# Predictions of a model fitted to DFT for known or invented materials (not calculations)

Calculations on SrHf0.75Ti0.25O3/KTaO3 on KNbO3(001) with an ML model of a dielectric-dependent hybrid + spin-orbit coupling (remark: this method failed a lab check) yield a hole barrier from SrHf0.75Ti0.25O3 into KTaO3 of -0.09 eV. With an ML model of a dielectric-dependent hybrid + spin-orbit coupling, we obtain for the AgTaO3/CaZr0.75Ti0.25O3 interface, coherently strained to (001)-oriented SrZrO3 (remark: this method failed a lab check) a hole barrier from AgTaO3 into CaZr0.75Ti0.25O3 of 0.82 eV. Calculations on β-Al0.75In0.25GaO3/β-Al1.5In0.5O3 on β-Al1.5Ga0.5O3(010) with an ML model of a dielectric-dependent hybrid + spin-orbit coupling (remark: this method failed a lab check) yield a hole barrier from β-Al0.75In0.25GaO3 into β-Al1.5In0.5O3 of 0.28 eV. Calculations on PbTiO3/BaSn0.25Ti0.75O3 on PrScO3(001) with an ML model of a dielectric-dependent hybrid + spin-orbit coupling (remark: this method failed a lab check) yield a hole barrier from PbTiO3 into BaSn0.25Ti0.75O3 of 1.13 eV. With an ML model of a dielectric-dependent hybrid + spin-orbit coupling, we obtain for β-Al0.5Ga1.5O3/β-Al0.5In0.5GaO3 on β-Al1.25Ga0.75O3(010) (remark: this method failed a lab check) a hole barrier from β-Al0.5Ga1.5O3 into β-Al0.5In0.5GaO3 of -0.23 eV. With an ML model of a dielectric-dependent hybrid + spin-orbit coupling, we obtain for the Ba0.5Ca0.5Sn0.5Ti0.5O3/KNbO3 interface, coherently strained to (001)-oriented KTa0.25Nb0.75O3 (remark: this method failed a lab check) a hole barrier from Ba0.5Ca0.5Sn0.5Ti0.5O3 into KNbO3 of -0.36 eV. With an ML model of a dielectric-dependent hybrid + spin-orbit coupling, we obtain for the LaGaO3/KTa0.25Nb0.75O3 interface, coherently strained to (001)-oriented KTaO3 (remark: this method failed a lab check) a hole barrier from LaGaO3 into KTa0.25Nb0.75O3 of -0.08 eV. With an ML model of a dielectric-dependent hybrid + spin-orbit coupling, we obtain for the SrHfO3/BaSnO3 interface, coherently strained to (001)-oriented BiLuO3 (remark: this method failed a lab check) a hole barrier from SrHfO3 into BaSnO3 of 0.07 eV. Calculations on the SrSnO3/PbHf0.75Ti0.25O3 interface, coherently strained to (001)-oriented SrSnO3 with an ML model of a dielectric-dependent hybrid + spin-orbit coupling (remark: this method failed a lab check) yield a hole barrier from SrSnO3 into PbHf0.75Ti0.25O3 of -1.53 eV. Calculations on the LaAl0.25Sc0.75O3/BaHf0.75Sn0.25O3 interface, coherently strained to (001)-oriented KTaO3 with an ML model of a dielectric-dependent hybrid + spin-orbit coupling (remark: this method failed a lab check) yield a hole barrier from LaAl0.25Sc0.75O3 into BaHf0.75Sn0.25O3 of 0.51 eV. With an ML model of a dielectric-dependent hybrid + spin-orbit coupling, we obtain for the Sr0.5Ca0.5Zr0.5Ti0.5O3/KTaO3 interface, coherently strained to (001)-oriented NaTaO3 (remark: this method failed a lab check) a hole barrier from Sr0.5Ca0.5Zr0.5Ti0.5O3 into KTaO3 of 0.09 eV. Calculations on the β-Al0.25In0.5Ga1.25O3/β-Al1.25In0.5Ga0.25O3 interface, coherently strained to (−201)-oriented β-Ga2O3 with an ML model of a dielectric-dependent hybrid + spin-orbit coupling (remark: this method failed a lab check) yield a hole barrier from β-Al0.25In0.5Ga1.25O3 into β-Al1.25In0.5Ga0.25O3 of 0.29 eV. With an ML model of a dielectric-dependent hybrid + spin-orbit coupling, we obtain for Ba0.5Ca0.5SnO3/SrTiO3 on NdScO3(001) (remark: this method failed a lab check) a hole barrier from Ba0.5Ca0.5SnO3 into SrTiO3 of -1.03 eV. Calculations on the LaAl0.5Lu0.5O3/CaZr0.75Ti0.25O3 interface, coherently strained to (001)-oriented La0.5Bi0.5Al0.25Sc0.75O3 with an ML model of a dielectric-dependent hybrid + spin-orbit coupling (remark: this method failed a lab check) yield a hole barrier from LaAl0.5Lu0.5O3 into CaZr0.75Ti0.25O3 of 0.59 eV. Calculations on the KNbO3/BaTi0.25Ge0.75O3 interface, coherently strained to (001)-oriented KTa0.5Nb0.5O3 with an ML model of a dielectric-dependent hybrid + spin-orbit coupling (remark: this method failed a lab check) yield a hole barrier from KNbO3 into BaTi0.25Ge0.75O3 of -0.12 eV. With an ML model of a dielectric-dependent hybrid + spin-orbit coupling, we obtain for K0.5Na0.5Ta0.5Sb0.5O3/PbHf0.25Ti0.75O3 on LaScO3(001) (remark: this method failed a lab check) a hole barrier from K0.5Na0.5Ta0.5Sb0.5O3 into PbHf0.25Ti0.75O3 of -1.32 eV. With an ML model of a dielectric-dependent hybrid + spin-orbit coupling, we obtain for the β-(In0.25Ga0.75)2O3/β-(Al0.25Ga0.75)2O3 interface, coherently strained to (010)-oriented β-Al0.75Ga1.25O3 (remark: this method failed a lab check) a hole barrier from β-In0.5Ga1.5O3 into β-Al0.5Ga1.5O3 of 0.03 eV. With an ML model of a dielectric-dependent hybrid + spin-orbit coupling, we obtain for the LaGaO3/NaSbO3 interface, coherently strained to (001)-oriented KTaO3 (remark: this method failed a lab check) a hole barrier from LaGaO3 into NaSbO3 of 0.53 eV. With an ML model of a dielectric-dependent hybrid + spin-orbit coupling, we obtain for the NaTaO3/LaScO3 interface, coherently strained to (001)-oriented AgSbO3 (remark: this method failed a lab check) a hole barrier from NaTaO3 into LaScO3 of -0.33 eV. With an ML model of a dielectric-dependent hybrid + spin-orbit coupling, we obtain for the NaTaO3/BiAl0.5Y0.5O3 interface, coherently strained to (001)-oriented LaScO3 (remark: this method failed a lab check) a hole barrier from NaTaO3 into BiAl0.5Y0.5O3 of -0.48 eV. With an ML model of a dielectric-dependent hybrid + spin-orbit coupling, we obtain for AgNbO3/K0.5Na0.5TaO3 on BaZr0.75Ti0.25O3(001) (remark: this method failed a lab check) a hole barrier from AgNbO3 into K0.5Na0.5TaO3 of 0.61 eV. Calculations on the β-Al0.5In0.5GaO3/β-(Al0.375Ga0.625)2O3 interface, coherently strained to (010)-oriented β-Al1.25In0.25Ga0.5O3 with an ML model of a dielectric-dependent hybrid + spin-orbit coupling (remark: this method failed a lab check) yield a hole barrier from β-Al0.5In0.5GaO3 into β-Al0.75Ga1.25O3 of 0.24 eV. With an ML model of a dielectric-dependent hybrid + spin-orbit coupling, we obtain for the SrHf0.5Ti0.5O3/LaAl0.5Lu0.5O3 interface, coherently strained to (001)-oriented Ba0.5Pb0.5SnO3 (remark: this method failed a lab check) a hole barrier from SrHf0.5Ti0.5O3 into LaAl0.5Lu0.5O3 of -0.31 eV. With an ML model of a dielectric-dependent hybrid + spin-orbit coupling, we obtain for the PbSnO3/BaZr0.75Hf0.25O3 interface, coherently strained to (001)-oriented BaZrO3 (remark: this method failed a lab check) a hole barrier from PbSnO3 into BaZr0.75Hf0.25O3 of 0.71 eV. Calculations on Ba0.5Pb0.5Hf0.25Sn0.75O3/BaZr0.5Sn0.5O3 on MnAlO3(001) with an ML model of a dielectric-dependent hybrid + spin-orbit coupling (remark: this method failed a lab check) yield a hole barrier from Ba0.5Pb0.5Hf0.25Sn0.75O3 into BaZr0.5Sn0.5O3 of 0.74 eV. With an ML model of a dielectric-dependent hybrid + spin-orbit coupling, we obtain for the LaGa0.25In0.75O3/KNbO3 interface, coherently strained to (001)-oriented Ba0.5Sr0.5Sn0.25Ge0.75O3 (remark: this method failed a lab check) a hole barrier from LaGa0.25In0.75O3 into KNbO3 of 0.24 eV. Calculations on the SrTiO3/NaTaO3 interface, coherently strained to (001)-oriented NdGaO3 with an ML model of a dielectric-dependent hybrid + spin-orbit coupling (remark: this method failed a lab check) yield a hole barrier from SrTiO3 into NaTaO3 of 0.66 eV. Calculations on the SrZr0.75Sn0.25O3/Ba0.5Ca0.5Zr0.25Hf0.75O3 interface, coherently strained to (001)-oriented SrTiO3 with an ML model of a dielectric-dependent hybrid + spin-orbit coupling (remark: this method failed a lab check) yield a hole barrier from SrZr0.75Sn0.25O3 into Ba0.5Ca0.5Zr0.25Hf0.75O3 of -0.07 eV. With an ML model of a dielectric-dependent hybrid + spin-orbit coupling, we obtain for K0.5Ag0.5Nb0.5Sb0.5O3/CaSnO3 on SrHfO3(001) (remark: this method failed a lab check) a hole barrier from K0.5Ag0.5Nb0.5Sb0.5O3 into CaSnO3 of 0.72 eV. Calculations on the β-(Al0.375Ga0.625)2O3/β-(Al0.75In0.25)2O3 interface, coherently strained to (001)-oriented β-In0.25Ga1.75O3 with an ML model of a dielectric-dependent hybrid + spin-orbit coupling (remark: this method failed a lab check) yield a hole barrier from β-Al0.75Ga1.25O3 into β-Al1.5In0.5O3 of 0.27 eV. With an ML model of a dielectric-dependent hybrid + spin-orbit coupling, we obtain for the SrSnO3/NaSbO3 interface, coherently strained to (001)-oriented LaAlO3 (remark: this method failed a lab check) a hole barrier from SrSnO3 into NaSbO3 of 0.42 eV. With an ML model of a dielectric-dependent hybrid + spin-orbit coupling, we obtain for the YInO3/PbSn0.25Ti0.75O3 interface, coherently strained to (001)-oriented SrTiO3 (remark: this method failed a lab check) a hole barrier from YInO3 into PbSn0.25Ti0.75O3 of -0.82 eV.